K3Na2Cl5 (No. 71) was studied in ML-r²SCAN+rVV10, where its mean electron mass equals 0.5 m_e.

Zn8Te7Se (No. 216) was studied in ML-r²SCAN+rVV10, where its mean electron mass equals 0.13 m_e.

Within ML-DFT-r2SCAN, NaGaH4 (No. 62) is found to have a mean electron mass of 0.7 m_e.

Within ML-DFT-r2SCAN, Na2TiCu2AgF12 (No. 2) is found to have a mean electron mass of 10 m_e.

VMoF5 (Aem2) was studied in ML-r²SCAN+U, where its mean electron mass equals 2.4 m_e.

Within ML-DFT-r2SCAN, Ca9MnGe3S13 (No. 11) is found to have a mean electron mass of 0.6 m_e.

Within ML-r²SCAN+rVV10, NaGdInH2Br5O2 (No. 11) is found to have a mean electron mass of 1.0 m_e.

Within ML-DFT-r2SCAN, Sr4Ca4Y2O11 (No. 115) is found to have a mean electron mass of 0.7 m_e.

Within ML-r²SCAN+U, CrNbAsO6 (No. 102) is found to have a mean electron mass of 1.7 m_e.

Within ML-r²SCAN+rVV10, Mn3Se2S (No. 187) is found to have a mean electron mass of 1.3 m_e.

Ba10H5Br10Cl2F3 (No. 115) was studied in ML-r²SCAN+rVV10, where its mean electron mass equals 0.9 m_e.

Within ML-r²SCAN+rVV10, C4H3N5 (No. 14) is found to have a mean electron mass of 6 m_e.

Rb3KCe2Se6 (No. 12) was studied in ML-HSE06 with spin-orbit coupling where it matters, where its mean electron mass equals 38 m_e.

Within ML-r²SCAN+rVV10, Li2Y2HfPbO7 (No. 42) is found to have a mean electron mass of 0.7 m_e.

Within ML-DFT-r2SCAN, PdAlF5 (R-3) is found to have a mean electron mass of 21 m_e.

K3Pu2Ag3SeS6 (No. 119) was studied in ML-DFT-r2SCAN, where its mean electron mass equals 10 m_e.

Cs2ReBr4Cl2 (No. 8) was studied in ML-r²SCAN+rVV10, where its mean electron mass equals 6 m_e.

Within ML-DFT-r2SCAN, Ba4Nb3CuO13 (No. 2) is found to have a mean electron mass of 4 m_e.

Within ML-DFT-r2SCAN, TiGeRuO6 (No. 5) is found to have a mean electron mass of 3 m_e.

NaNiVS4 (No. 8) was studied in ML-DFT-r2SCAN, where its mean electron mass equals 1.6 m_e.

K2ZrF6 (P-3m1) was studied in ML-r²SCAN+U+rVV10, where its mean electron mass equals 11 m_e.

Within ML-DFT-r2SCAN, RbSbBrF3 (No. 2) is found to have a mean electron mass of 1.3 m_e.

Within ML-DFT-r2SCAN, LiLaO2 (No. 12) is found to have a mean electron mass of 1.2 m_e.

CsK2BSe3 (No. 59) was studied in ML-r²SCAN+rVV10, where its mean electron mass equals 1.4 m_e.

LiSr2GaO4 (No. 11) was studied in ML-DFT-r2SCAN, where its mean electron mass equals 0.5 m_e.

Ca(H2PO2)2·6H2O (P42/nmc) was studied in ML-r²SCAN+rVV10, where its mean electron mass equals 0.9 m_e.

LaBi2TaO7 (No. 74) was studied in ML-DFT-r2SCAN, where its mean electron mass equals 0.7 m_e.

Within ML-DFT-r2SCAN, CuUVO6 (No. 14) is found to have a mean electron mass of 9 m_e.

Within ML-DFT-r2SCAN, Be2Sb2O7 (No. 2) is found to have a mean electron mass of 0.4 m_e.

Cs3CrF6 (C2/m) was studied in ML-r²SCAN+U, where its mean electron mass equals 8 m_e.

CsH2AsO4 (I41/a) was studied in ML-DFT-r2SCAN, where its mean electron mass equals 0.5 m_e.

Within ML-r²SCAN+rVV10, CsK7Tl4V4Se16 (No. 146) is found to have a mean electron mass of 7 m_e.